formula	space group	system	theory	remark	result
Na2LiPdF6	P-4m2, #115	-	ML-r²SCAN+U	-	electron effective mass m* 4.1 mₑ
In0.5625Al0.4375As0.4375P0.5625–GaAs0.4375Sb0.5625 heterointerface grown on InP(001)	-	-	ML-HSE06 with spin–orbit coupling	this method failed a lab check	conduction band offset ΔE_c (positive if lower in In0.5625Al0.4375As0.4375P0.5625) -0.16 eV
In(001)/single-layer WSSe (S side down) junction	-	-	ML-r²SCAN+rVV10	-	work of separation without relaxation 0.39 J m⁻²
SrAg2Se2	P-3m1, #164	-	ML-hybrid DFT (HSE06)	-	ion-clamped dielectric constant 6.48
ThCl4(001) (I41/amd) deposited on PbS(100) (Fm-3m)	-	-	ML-r²SCAN+rVV10	this method failed a lab check	work of separation per unit area 0.35 J m⁻²
CuAuZnAl	F-43m	(111) surface	ML-RPBE	-	ΔE_CH3* (RPBE) 0.86 eV
Ca6Co6C3S2O4	P-4m2	-	ML-DFT (r2SCAN)	-	formation enthalpy -1.36 eV/atom
a-Al2O3 with a crystalline NbZrN2 overlayer	-	-	ML-DFT (r2SCAN)	a learned potential made the glass	ideal work of separation with unrelaxed surfaces 1.16 J m⁻²
V(110)/zircon-structured YPO4(100) stack	-	-	ML-r²SCAN+rVV10 with HSE06 band edges	-	n-type SBH 3.11 eV
amorphous Al0.44Si0.4Ta0.16O1.544N0.211	-	-	ML-DFT (r2SCAN)	a learned potential made the glass	ΔE_f -2.74 eV/atom
Lu2Zn3Cd6I19Br5	Cc, #9	-	ML-r²SCAN+rVV10	-	electron effective mass m* 0.61 mₑ
Mg5ZnIr2Pd3Pt2	C2/m, #12	-	ML-DFT (r2SCAN)	-	shear modulus G 63 GPa
(201)-oriented Pd5In3 surface	Pbam, #55	-	ML-DFT (r2SCAN)	-	work function 4.58 eV
MgSeO3·2H2O	P21/c	-	ML-DFT (r2SCAN)	-	electron effective mass m* 2.47 mₑ
ZrC(100)/single-layer PdSe2 junction	-	-	ML-r²SCAN+rVV10 with HSE06 band edges	this method failed a lab check	n-type SBH 0.86 eV
Sr4Pt3Au	Pmm2, #25	-	ML-DFT (r2SCAN)	-	plasma frequency ω_p 3.26 eV